Surrogate-model predictions for real and hypothetical materials (not first-principles results).

In0.5625Al0.4375As0.9375Sb0.0625/In0.625Al0.375As0.4375P0.5625 heterojunction, pseudomorphic on In0.84Al0.16As(001) | ML-HSE06 with spin–orbit coupling (remark: this method failed a lab check) | conduction band step from In0.5625Al0.4375As0.9375Sb0.0625 to In0.625Al0.375As0.4375P0.5625: 0.19 eV
GaAsSb (Sb fraction 0.3125)/InAlSb (In fraction 0.125) heterojunction, pseudomorphic on InAs(001) | ML-HSE06 with spin–orbit coupling (remark: this method failed a lab check) | conduction band step from GaAs0.6875Sb0.3125 to In0.125Al0.875Sb: 1.00 eV
cubic Rb2S(110)/cubic Rb2Se(111) junction | ML-r²SCAN+rVV10 with HSE06 band edges | valence band step from Rb2Se to Rb2S: -0.01 eV
ZnSi8P(0001) surface (P-3m1, no. 164) | ML-DFT (r2SCAN) | ionization potential (IP): 4.32 eV
W(110) deposited on LaGaO3(120) | ML-r²SCAN+rVV10 with HSE06 band edges | n-type Schottky barrier: 1.99 eV
Tl9CeTe6 (I4/m), (310) surface | ML-r²SCAN+rVV10 | ionization potential (IP): 4.04 eV
MgAl2VO6 (magnesium aluminum vanadium oxide) (P1, no. 1) | ML-r²SCAN+U and HSE06 | clamped-ion dielectric permittivity ε(∞): 3.89
Zn5In2S8 (zinc indium sulfide) (P2, no. 3), (001) face, from the bulk band edges | ML-r²SCAN+rVV10 | ionization potential (IP): 6.11 eV
BaAgTeF (P4/nmm, no. 129), point defect Na_{Ag} | ML-hybrid DFT (HSE06) (remark: further charges may be stable) | acceptor ionization energy (0/1−): 2.40 eV
La8Zn6Co12Si11Ge3 (P4mm, no. 99) | ML-DFT (r2SCAN) | B_0: 96 GPa
Y3Ir on Al2O3 | ML-DFT (r2SCAN) (remark: a learned potential made the glass) | unrelaxed work of adhesion: 3.21 J m⁻²
bilayer MgBr2 | ML-r²SCAN+rVV10 (remark: this method failed a lab check) | work of separation: 0.175 J m⁻²
K2Gd2TeS3 (P3m1) | ML-r²SCAN+rVV10 | hole mass: 0.75 mₑ
BaCu(CO3)2 (P21/c, no. 14) | ML-DFT (r2SCAN) | hole mass: 4.8 mₑ
Ba5Mg3Mo2O14 (barium magnesium molybdenum oxide) (Pcca, no. 54) | ML-PBE0 | clamped-ion dielectric permittivity ε(∞): 3.99
Mg4Mn3SiTe4O20 (P-1) | ML-DFT (r2SCAN) | electron effective mass: 0.49 mₑ
amorphous Si28B25Zr23Ca24 oxide | ML-r²SCAN+rVV10 (remark: a learned potential made the glass) | mass density (ρ): 3.23 g/cm^3
monoclinic ZnSiO3(100) on a TiO2(101) (P42/mnm) substrate | ML-r²SCAN+rVV10 (remark: this method failed a lab check) | work of separation: 1.37 J m⁻²
a-B-Al-Si-O-N (cation ratio B:Al:Si = 74:17:9, N/(N+O) = 0.3) | ML-r²SCAN with HSE06's shift (remark: a learned potential made the glass; this method failed a lab check) | predicted optical band gap (Tauc): 5.45 eV
intermetallic Sr3Ru4Pb4(101) surface (Immm, no. 71) | ML-DFT (r2SCAN) | meta-GGA (r2SCAN) adsorption energy for *H: -0.85 eV
cubic PbS(100)/triclinic HfZrO4(001) [baddeleyite (001)] junction | ML-r²SCAN+rVV10 with HSE06 band edges | valence band step from HfZrO4 to PbS: 2.90 eV
Ba4Sr8Pt9O30 (barium strontium platinum oxide) (Fm-3m, no. 225) | ML-DFT (r2SCAN) | shear elastic modulus: 58 GPa
Ba2Ca4Zr7Sb2O17 (P-4) | ML-hybrid DFT (HSE06) | predicted band gap: 1.63 eV
Rb4Hf5O12 (P-3m1), (10-10) surface | ML-r²SCAN+U | ionization potential (IP): 4.58 eV